Estimated by a model fitted to DFT

1. polar orthorhombic HfO2, C_Hf substitutional defect adjacent to P substituting for Hf: estimated HSE06 binding energy (positive if they attract) (C_Hf(+1) + P_Hf(+1) → C_Hf–P_Hf(+2)) 1.16 eV